Task: estimate the ML-HSE06 with spin–orbit coupling result for Si0.5Ge0.5/Si0.46875Ge0.53125 on Si0.875Ge0.125(001) (remark: this method failed a lab check).
Answer: electron barrier from the first layer into the second 0.0 eV

Task: estimate the ML-r²SCAN with HSE06 band edges result for As on Ti's site in Ti(SeO3)2 (P21/c) (in the growth that favours it most) (remark: further charges may be stable).
Answer: formation energy with Fermi level in mid gap -0.1 eV

Task: estimate the ML-r²SCAN+rVV10 with HSE06 band edges result for NdSe2(100) grown on hexagonal CdS(11-20) (remark: 4f levels left out).
Answer: valence offset (film less substrate) 1.2 eV

Task: estimate the ML-PBEsol result for PtNb3N4 (R-3m).
Answer: estimated band gap 0.0 eV

Q: What does ML-r²SCAN give for BaPt2Ga (R-3m)?
A: The plasma frequency is 4.7 eV.

Task: estimate the ML-r²SCAN+rVV10 result for a-Ge55As25S20 (remark: a learned potential made the glass).
Answer: Young's modulus 54 GPa

Task: estimate the ML-r²SCAN+rVV10 with HSE06 band edges result for Ag3PS4(100) with a Pt(111) overlayer (remark: this method failed a lab check).
Answer: electron barrier 1.2 eV

Q: What does ML-HSE06 with spin–orbit coupling give for the Ga0.4375In0.5625As–Al0.6875In0.3125As heterointerface, strained to InP (001) (remark: this method failed a lab check)?
A: The hole barrier from the first layer into the second is 0.3 eV.

Q: What does ML-r²SCAN+rVV10 with HSE06 band edges give for Ba3MgNb2O9(10-12) with a Pt(100) overlayer, lattice match 2 (remark: this method failed a lab check)?
A: The electron barrier is 1.3 eV.

Q: What does ML-r²SCAN+rVV10 give for trigonal Ta2AlGaAuF16 (#156)?
A: The hole mass is 25 m_e.

Task: estimate the ML-r²SCAN+rVV10 result for bilayer NbPS4 (remark: this method failed a lab check).
Answer: work of separation 0.26 J/m²

Q: What does ML-r²SCAN give for orthorhombic Ba4CaF10 (#30)?
A: The energy of formation is -3.9 eV/atom.

Task: estimate the ML-r²SCAN+rVV10 result for R-3m NaHF2(01-12) on I-42d MgGeAs2(110) (remark: this method failed a lab check).
Answer: work of separation 0.5 J/m²

Q: What does ML-r²SCAN+rVV10 give for CaCO3(10-14)/YCuO2(11-20) (remark: this method failed a lab check)?
A: The work of separation is 1.2 J/m².

Task: estimate the ML-r²SCAN result for Ba2SrGe2O7 (P-421m).
Answer: electronic permittivity 3.0

Q: What does ML-r²SCAN+rVV10 with HSE06 band edges give for SnO2(100) with a Hf(0001) overlayer, lattice match 3 (remark: this method failed a lab check)?
A: The electron barrier is -0.7 eV.

Task: estimate the ML-r²SCAN result for amorphous As oxynitride with 17% N (remark: a learned potential made the glass).
Answer: estimated gap with tail states 2.6 eV

Task: estimate the ML-r²SCAN+rVV10 result for tetragonal Sr2Ca2TeAt4Se (#79).
Answer: mean electron mass 0.4 m_e

Q: What does ML-r²SCAN give for a-Si0.6Sc0.2Y0.2O1.31N0.33 (remark: a learned potential made the glass)?
A: The estimated gap with tail states is 3.6 eV.

Task: estimate the ML-r²SCAN+rVV10 with HSE06 band edges result for Al on Zn's site in ZnTl2TeS3 (P1) (remark: further charges may be stable).
Answer: transition level above valence band (+1/0) 1.2 eV

Task: estimate the ML-r²SCAN+rVV10 result for I4/mmm SrO2(001) on R-3m Bi4Te3(10-14) (remark: this method failed a lab check).
Answer: work of separation 0.4 J/m²

Task: estimate the ML-r²SCAN+rVV10 with HSE06 band edges result for Bi2Te3(0001) grown on SnO2(101).
Answer: valence offset (film less substrate) 2.4 eV

Task: estimate the ML-r²SCAN+rVV10 result for Sr2CaSb2 (P-1).
Answer: shear modulus 16 GPa

Q: What does ML-r²SCAN give for CaYAgS3 (C2/m)?
A: The hole mass is 0.6 m_e.